Q: What does ML-DFT (r2SCAN) give for HfAl8Cu4Ni (space group I4/mmm)?
A: The interband ε_2 at 1 eV is 36.

Q: What does ML-DFT (r2SCAN) give for CaAu2Rh3 (space group P6/mmm)?
A: The interband ε_2 at 1 eV is 50.

Task: estimate the ML-DFT (r2SCAN) result for Si2N (space group I4/mmm).
Answer: interband ε_2 at 1 eV 4.5

Task: estimate the ML-DFT (r2SCAN) result for Mg4ZrSc8Te2RuRh (space group Amm2).
Answer: interband ε_2 at 1 eV 35

Q: What does ML-DFT (r2SCAN) give for TaPtCa (space group Cmcm)?
A: The interband ε_2 at 1 eV is 22.

Q: What does ML-DFT (r2SCAN) give for Mg2Ag5In2 (space group Amm2)?
A: The interband ε_2 at 1 eV is 32.

Q: What does ML-DFT (r2SCAN) give for LaZrCuAs3 (space group P21/m)?
A: The interband ε_2 at 1 eV is 15.

Q: What does ML-DFT (r2SCAN) give for Y3RuPt2 (space group Cmmm)?
A: The interband ε_2 at 1 eV is 34.

Task: estimate the ML-DFT (r2SCAN) result for Y7Sc2Al5Zn6Rh8 (space group Ama2).
Answer: interband ε_2 at 1 eV 38

Q: What does ML-DFT (r2SCAN) give for La3Fe4Ge9Rh8 (space group P2/m)?
A: The interband ε_2 at 1 eV is 33.

Q: What does ML-DFT (r2SCAN) give for Pd6PtZn5 (space group Immm)?
A: The interband ε_2 at 1 eV is 33.

Task: estimate the ML-DFT (r2SCAN) result for Th5Sn3Pt2Rh5 (space group I4/mmm).
Answer: interband ε_2 at 1 eV 24